Surrogate-model predictions

With surrogate r²SCAN+rVV10, we obtain for tetragonal WB (001)/rock-salt PaN (100) a W_sep of 2.95 J/m^2.
Calculations on hcp Os (10-11)/trigonal GaPO4 (0001) with surrogate r²SCAN+rVV10 (remark: this method failed a lab check: work of separation) yield a W_sep of 2.09 J/m^2.
With surrogate r²SCAN+rVV10, we obtain for cubic SrZrO3 (110)/half-Heusler VFeSb (110) a W_sep of 2.03 J/m^2.
Calculations on cubic PdCu3 (110)/monoclinic LuTaO4 (010) with surrogate r²SCAN+rVV10 (remark: this method failed a lab check: work of separation) yield a W_sep of 0.85 J/m^2.
With surrogate r²SCAN+rVV10, we obtain for monoclinic HgCdO2 (100)/orthorhombic KCuO2 (110) a W_sep of 0.47 J/m^2.
Calculations on hexagonal Al5C3N (0001)/tetragonal Bi2O2Te (112) with surrogate r²SCAN+rVV10 yield a W_sep of 0.64 J/m^2.
With surrogate r²SCAN+rVV10, we obtain for Fm-3m ZrB12(110) on P2/c ScNbO4(110) (remark: this method failed a lab check: work of separation) a W_sep of 1.96 J/m^2.
Calculations on cubic TmAu (111)/rhombohedral Al2O3 (0001) with surrogate r²SCAN+rVV10 (remark: this method failed a lab check: work of separation) yield a W_sep of 2.95 J/m^2.
With surrogate r²SCAN+rVV10, we obtain for I4/mmm Pa(110) on P-3m1 ZrS2(0001) (remark: this method failed a lab check: work of separation) a W_sep of 2.19 J/m^2.
With surrogate r²SCAN+rVV10, we obtain for P63/mmc Pt2Si3(0001) on F-43m GaAs(111)B (remark: this method failed a lab check: work of separation) a W_sep of 2.08 J/m^2.
With surrogate r²SCAN+rVV10, we obtain for Fd-3m SrPd2(100) on Pbca ZnSb(100) (remark: this method failed a lab check: work of separation) a W_sep of 1.93 J/m^2.
Calculations on hexagonal NbSe2 (0001)/cubic NbO (100) with surrogate r²SCAN+rVV10 yield a W_sep of 2.33 J/m^2.
Calculations on P4/mmm CoPt(100) on Fm-3m ScB12(110) with surrogate r²SCAN+rVV10 yield a W_sep of 4.77 J/m^2.
Calculations on hexagonal Mg (10-11)/orthorhombic V2B3 (010) with surrogate r²SCAN+rVV10 yield a W_sep of 3.22 J/m^2.
Calculations on TaN (10-11) (P-6m2)/MoSi2-type TaNi2 (110) with surrogate r²SCAN+rVV10 yield a W_sep of 4.8 J/m^2.
With surrogate r²SCAN+rVV10, we obtain for bcc Li (100)/cubic Na2S (110) (remark: this method failed a lab check: work of separation) a W_sep of 0.59 J/m^2.
Calculations on tetragonal PbClF (001)/PbFCl-type LaSF (101) with surrogate r²SCAN+rVV10 yield a W_sep of 0.72 J/m^2.
With surrogate r²SCAN+rVV10, we obtain for Pnma TiB(101) on P63/mmc Os(0001) a W_sep of 5.02 J/m^2.
Calculations on Fm-3m BaO(100) on Pm-3m PbTiO3(100) with surrogate r²SCAN+rVV10 yield a W_sep of 2.93 J/m^2.
With surrogate r²SCAN+rVV10, we obtain for hexagonal Y5Ge3 (0001)/TiSi2 (010) (Fddd) a W_sep of 2.9 J/m^2.
Calculations on cubic SrTl (111)/hexagonal Pt2Si3 (0001) with surrogate r²SCAN+rVV10 yield a W_sep of 1.75 J/m^2.
Calculations on monoclinic NbSb2 (20-1)/orthorhombic Ag2BaSnSe4 (001) with surrogate r²SCAN+rVV10 (remark: this method failed a lab check: work of separation) yield a W_sep of 0.51 J/m^2.
Calculations on orthorhombic Cu2SnTe3 (010)/cubic GaSb (110) with surrogate r²SCAN+rVV10 (remark: this method failed a lab check: work of separation) yield a W_sep of 1.03 J/m^2.
Calculations on cubic PtSn2 (111)/orthorhombic Sr3As4 (010) with surrogate r²SCAN+rVV10 (remark: this method failed a lab check: work of separation) yield a W_sep of 0.88 J/m^2.
Calculations on Pm-3m TmAu(111) on P42/mnm TaO2(101) with surrogate r²SCAN+rVV10 yield a W_sep of 2.28 J/m^2.
Calculations on orthorhombic BiInO3 (010)/rhombohedral RbNdSe2 (10-14) with surrogate r²SCAN+rVV10 yield a W_sep of 0.8 J/m^2.
With surrogate r²SCAN+rVV10, we obtain for tetragonal Nb3Si2 (100)/tetragonal ScVO4 (101) (remark: this method failed a lab check: work of separation) a W_sep of 1.85 J/m^2.
With surrogate r²SCAN+rVV10, we obtain for Cmcm HfSi2(001) on P-1 HfZrO4(001) [baddeleyite (001)] (remark: this method failed a lab check: work of separation) a W_sep of 1.7 J/m^2.
Calculations on fcc Pd (100)/orthorhombic Ag2BaSnS4 (010) with surrogate r²SCAN+rVV10 (remark: this method failed a lab check: work of separation) yield a W_sep of 1.81 J/m^2.
Calculations on Fm-3m SnF3(111) on C2/m BaBiO3(001) with surrogate r²SCAN+rVV10 yield a W_sep of 1.37 J/m^2.
With surrogate r²SCAN+rVV10, we obtain for trigonal La2O2Se (01-11)/cubic Na2S (111) a W_sep of 0.36 J/m^2.
Calculations on α-Pt2Si (101)/hexagonal NiAs (10-11) with surrogate r²SCAN+rVV10 yield a W_sep of 2.4 J/m^2.